Surrogate-model predictions

* P63/mmc NiAs(10-11) on Pnma Cr3C2(100): ML-r2SCAN+rVV10 interface separation energy 3.4 J m-2
* orthorhombic Ta₃N₅ (001)/rhombohedral RbDyO₂ (10-14): ML-r2SCAN+rVV10 interface separation energy 1.5 J m-2